Estimated by a model fitted to DFT

Q: What does estimated r2SCAN+rVV10 give for MoP(0001) [P6̄m2] on a TiRu(110) [Pm3̄m] substrate?
A: The work of separation W_sep is 5.04 J m-2.

Q: What does estimated r2SCAN+rVV10 give for P4/nmm HfSiS(001) on R-3m B(01-12) (remark: this method failed a lab check: work of separation)?
A: The work of separation W_sep is 1.85 J m-2.

Q: What does estimated r2SCAN+rVV10 give for the Sr-terminated orthorhombic perovskite-type SrHfO₃(101)/Al(001) interface (remark: this method failed a lab check: a work of adhesion's change between two substrates)?
A: The work of separation W_sep is 1.08 J m-2.

Task: estimate the estimated r2SCAN+rVV10 result for R-3m Pt2Te3(0001) on P42/mmc PtS(100) (remark: this method failed a lab check: work of separation).
Answer: work of separation W_sep 1.1 J m-2

Q: What does estimated r2SCAN+rVV10 give for Yb(100) [Fm3̄m] on a Nb₂GaC(0001) [P6₃/mmc] substrate?
A: The work of separation W_sep is 2.56 J m-2.

Task: estimate the estimated r2SCAN+rVV10 result for TiB₂(101̄2) [P6/mmm] on a Pt(110) [Fm3̄m] substrate.
Answer: work of separation W_sep 5.3 J m-2

Task: estimate the estimated r2SCAN+rVV10 result for Pm-3m PrCd(111) on Fm-3m ZrC(100).
Answer: work of separation W_sep 1.77 J m-2

Task: estimate the estimated r2SCAN+rVV10 result for Pnma TiB(101) on R-3m TlSbTe2(11-20) (remark: this method failed a lab check: work of separation).
Answer: work of separation W_sep 2.42 J m-2

Task: estimate the estimated r2SCAN+rVV10 result for the FeB-type TiSi(110)/Pd(111) interface (remark: this method has passed no lab check, and failed one on pairs that react).
Answer: work of separation W_sep 3.94 J m-2

Q: What does estimated r2SCAN+rVV10 give for P21/m MoTe2(001) on C2/m Ni3Sn4(001)?
A: The work of separation W_sep is 0.77 J m-2.

Task: estimate the estimated r2SCAN+rVV10 result for GeS(100) [Pnma] on a NaI(100) [Fm3̄m] substrate.
Answer: work of separation W_sep 0.26 J m-2

Task: estimate the estimated r2SCAN+rVV10 result for V₃B₄(001) [Immm] on a CdBr₂(0001) [P6₃mc] [4H polytype] substrate (remark: this method failed a lab check: work of separation).
Answer: work of separation W_sep 1 J m-2

Q: What does estimated r2SCAN+rVV10 give for Rh(110) [Fm3̄m] on a ZrTe(112̄0) [P6̄m2] substrate?
A: The work of separation W_sep is 3.54 J m-2.

Task: estimate the estimated r2SCAN+rVV10 result for MgAu(110) [Pm3̄m] on a TmMg(100) [Pm3̄m] substrate.
Answer: work of separation W_sep 2.26 J m-2

Q: What does estimated r2SCAN+rVV10 give for YNi₂(110) [Fd3̄m] on a Nb₃Au(110) [Pm3̄n] substrate?
A: The work of separation W_sep is 4.65 J m-2.

Q: What does estimated r2SCAN+rVV10 give for TiRe(110) [Pm3̄m] on a W(110) [Pm3̄n] substrate?
A: The work of separation W_sep is 5.73 J m-2.

Task: estimate the estimated r2SCAN+rVV10 result for P213 CoSi(110) on Pm-3m CoGa(110).
Answer: work of separation W_sep 2.91 J m-2

Task: estimate the estimated r2SCAN+rVV10 result for Cu₂CdGeTe₄(110) [I4̄2m] on a Li₂CeP₂(0001) [P3̄m1] substrate.
Answer: work of separation W_sep 0.62 J m-2

Q: What does estimated r2SCAN+rVV10 give for TbAs(100) [Fm3̄m] on a Zr₅Ge₃(101̄0) [P6₃/mcm] substrate?
A: The work of separation W_sep is 2.3 J m-2.

Q: What does estimated r2SCAN+rVV10 give for Sn(101) [I4₁/amd] on a Cu₂SnTe₃(010) [Imm2] substrate?
A: The work of separation W_sep is 0.56 J m-2.

Task: estimate the estimated r2SCAN+rVV10 result for V₃S(110) [I4̄2m] on a V₅Si₃(100) [I4/mcm] substrate.
Answer: work of separation W_sep 4.42 J m-2

Task: estimate the estimated r2SCAN+rVV10 result for Pt₃Ge₂(001) [Pnma] on a Bi₂OS₂(001) [P4/nmm] substrate (remark: this method failed a lab check: work of separation).
Answer: work of separation W_sep 0.46 J m-2

Task: estimate the estimated r2SCAN+rVV10 result for Ag(111) [Fm3̄m] on a RuSb₂(110) [Pnnm] substrate (remark: this method failed a lab check: work of separation).
Answer: work of separation W_sep 1.29 J m-2

Q: What does estimated r2SCAN+rVV10 give for ThGe(100) [Fm3̄m] on a DyNiSb(110) [F4̄3m] substrate (remark: this method failed a lab check: work of separation)?
A: The work of separation W_sep is 1.85 J m-2.